Crystal  Space group  Theory  Estimated band gap [eV]
FeAlTiO5  Cm  ML-HSE06  3.56